Crystal & Space group & Case & Functional & Remark & Result \\
\hline
Pt (001)/Ca-terminated orthorhombic perovskite-type CaZrO$_3$ (010) interface & - & - & ML-r2SCAN+rVV10 & this method failed a lab check & ideal work of separation 1.5 J/m^2 \\
NaLiPb$_2$Br$_6$ & #146 & - & ML-r2SCAN+rVV10 & without LO-TO splitting & maximum zone-center phonon frequency (no LO-TO splitting) 222 cm⁻¹ \\
melt-quenched amorphous AlSiYON (17.8 at.% Al, 14.6 at.% Si, 7.1 at.% Y, 48.4 at.% O and 12.1 at.% N) & - & - & ML-r2SCAN & a learned potential made the glass & dielectric constant κ (static) 9 \\
KAg2IrCl6 & R-3 & - & ML-r2SCAN+rVV10 & - & m$_h$ 4 m_0 \\
Pd(001) on ZnF2(110) (rutile structure) & - & - & ML-r2SCAN+rVV10 with HSE06 band edges & - & Schottky barrier height for electrons 1.8 eV \\
melt-quenched amorphous zirconium lanthanum yttrium oxide (La/(Zr+La+Y) = 0.16, Y/(Zr+La+Y) = 0.16) & - & - & ML-r2SCAN+rVV10 & a learned potential made the glass & Young modulus 123 GPa \\
YGa$_6$/Si (100) stack, with Hf segregation & - & - & ML-r2SCAN with HSE06 band edges & this method failed a lab check & Schottky barrier height for electrons 0.2 eV \\
CrNi$_2$Pt$_2$S$_7$ & #86 & 300 K & ML-r2SCAN+rVV10 & - & k$_L$ (no isotope scattering) 16 W/m-K \\
SrZrBi3Sb4 & Imm2 & - & ML-r2SCAN & - & ρ(300 K) 93 μΩ-cm \\
HfSiS (001) [P4/nmm]/HfSe$_2$ (0001) [P$\bar{3}$m1] interface & - & - & ML-r2SCAN+rVV10 with HSE06 band edges & this method failed a lab check & Schottky barrier height for electrons 0.2 eV \\
Pd$_{14}$CuGa & #38 & - & ML-r2SCAN & - & elastic shear modulus 46 GPa \\
C$_8$H$_{10}$N$_2$(100) & #14 & - & ML-r2SCAN+rVV10 & - & surface energy γ 0.1 J/m^2 \\